Estimated by a model fitted to DFT

ML-estimated r2SCAN+rVV10 gives a film of SrSn(010) on W5Si3(110) a work of separation of 1.4 J/m².